Estimates from a network trained on simulations for possibly hypothetical materials (not simulated directly)

With ML-PBEsol with spin–orbit coupling, we obtain for cubic LaPtP (lanthanum platinum phosphide) [#198] a resistivity at 300 K of 109 μΩ cm.